compound, method, remark, n-type Schottky barrier [eV]
single-layer MoSe2/Pt(111), ML-r2SCAN+rVV10 with HSE06 band edges, this method failed a lab check, 1.02
single-layer InSe/Re(0001), ML-r2SCAN+rVV10 with HSE06 band edges, this method failed a lab check, 0.68
single-layer α-In2Se3 (tetrahedral In down)/In(101), ML-r2SCAN+rVV10 with HSE06 band edges, this method failed a lab check, 0.15
single-layer HfSe2/Ru(10-11), ML-r2SCAN+rVV10 with HSE06 band edges, this method failed a lab check, 0.29
monolayer WSi2N4 on 1T-TaS2, ML-r2SCAN+rVV10 with HSE06 band edges, this method failed a lab check, 2.18
monolayer PbI2 on In(001), ML-r2SCAN+rVV10 with HSE06 band edges, this method failed a lab check, -0.20
single-layer HfS2/ZrSiS, ML-r2SCAN+rVV10 with HSE06 band edges, this method failed a lab check, 0.27
single-layer GaTe/Pb(110), ML-r2SCAN+rVV10 with HSE06 band edges, this method failed a lab check, 0.43
single-layer MoTe2/Pd(111), ML-r2SCAN+rVV10 with HSE06 band edges, this method failed a lab check, 0.87
single-layer MoSSe (S side down)/As(01-12), ML-r2SCAN+rVV10 with HSE06 band edges, this method failed a lab check, 0.28
monolayer GeS on 1T-TaS2, ML-r2SCAN+rVV10 with HSE06 band edges, this method failed a lab check, 1.94
monolayer MoTe2 on Cu3Au(111), ML-r2SCAN+rVV10 with HSE06 band edges, this method failed a lab check, 0.54